Machine-learning estimates, not calculations

Pmmn Cu3Sn(021) on P63/mmc Nb4AlC3(0001) / estimated r2SCAN+rVV10 / W_sep 3.58 J m⁻²
Fd-3m LiZn(100) on I-4 Ni3P(110) / estimated r2SCAN+rVV10 / W_sep 2.6 J m⁻²